Approximate values from a learned model for real and hypothetical materials (not first-principles results):

formula  space group  theory  work function [eV]
(110)-oriented GaPt$_2$Ge$_3$ surface  Pn$\bar{3}$m, no. 224  ML-r²SCAN  4.66
(011)-oriented AcCd$_{11}$Ba$_{24}$O$_{36}$ surface  Pmmm, no. 47  ML-r²SCAN  2.41